Crystal	Symmetry	Theory	Modulus of elasticity in shear [GPa]
SrNiGe2Si	I4mm	ML-DFT-r2SCAN	50
Te3Y2	R-3, No. 148	ML-r2SCAN+rVV10	21.4
Cu3I4Ge2	Pc	ML-DFT-r2SCAN	10.9
Ca2RuSi2	C2/m, No. 12	ML-DFT-r2SCAN	43.4
Gd2Ni2O5	P21/m, No. 11	ML-r2SCAN+U	55
Cr5NaO12Rh2	Pn-3, No. 201	ML-DFT-r2SCAN	101
Mg21Sc3V32Si8	Pca21	ML-DFT-r2SCAN	47.8
Ga3La2Rh	Cm, No. 8	ML-DFT-r2SCAN	24.0
Ba2Bi4CaH3	P-4m2, No. 115	ML-r2SCAN+rVV10	15.1
Nb5Ru3	Im-3m	ML-DFT-r2SCAN	84
AlNbCoZn	P4mm	ML-DFT-r2SCAN	76
Ho2Mg6PtV	P63/mmc, No. 194	ML-DFT-PBEsol	26.4